Surrogate-model predictions

| formula | symmetry | system | functional | remark | transition level above valence band (+1/0) [eV] |
|---|---|---|---|---|---|
| 3C-silicon carbide | No. 216 | defect pair of a phosphorus-for-silicon substitution and vanadium at an interstitial site | ML-predicted HSE | shallow levels aren't counted | 1.98 |